Machine-learning estimates, not calculations

When Ir3Ge7 (100) [Im-3m] on a Ge (100) [Fd-3m] substrate is calculated with ML-estimated r2SCAN+rVV10 (remark: this method failed a lab check: work of separation), the W_sep is 2.02 J/m^2.
When Sr2Nb5O9 (001) [P4/mmm] on an AuBr (001) [P42/ncm] substrate is calculated with ML-estimated r2SCAN+rVV10 (remark: this method failed a lab check: work of separation), the W_sep is 0.96 J/m^2.